Estimates, from a fitted model

# ML-estimated Knoop hardness [GPa]
RbDyS2O8 | 2.67
Ni0.46Co0.54 | 1.22
SmCrB4 | 23.5
Ta1.4Cu1.6 | 4.19
Si0.25Ge0.75N2 | 28.5
ErCoB4 | 19.0
Ba5Mg5Al12Ni4Si6 [P4/mmm] | 4.98
Y3S2 | 3.59
Sr3Ti10Cu3Sb9 | 3.81
hexagonal Ti0.97Ga0.03 [P63/mmc] | 2.04
Ti2TeAs | 4.42
Pt0.95Rh0.05 | 0.79
As8Se9 | 0.494
Ti2Si | 14.4
TlRh2C | 4.37
Rb4ZnIrSO8 | 3.59